Machine-learning estimates, not calculations

| Formula | System | Theory | Binding energy for Cl_O′ + V_O′′ → (Cl_O–V_O)′′′ (energy cost of separating the pair) [eV] |
|---|---|---|---|
| bromellite (beryllium oxide) | complex of a Cl-on-O substitution and a vacancy on the O sublattice | estimated HSE06 hybrid DFT | 2.92 |